Surrogate-model predictions

[ML-predicted r²SCAN+rVV10] cubic Na (100) deposited on cubic NdSe (100): separation work = 0.57 J/m^2
[ML-predicted r²SCAN+rVV10] hexagonal Ta2AlC (0001) deposited on cubic HfW2 (111): separation work = 6.74 J/m^2